| Crystal | Space group | Method | Result |
|---|---|---|---|
| CoGa2S4 | I-42m | ML-r2SCAN shifted to the HSE06 gap | optical birefringence at 589 nm 0.044 |
| Ti2MoSn | Cmcm | ML-DFT (r2SCAN) | CIE L* 78.7 |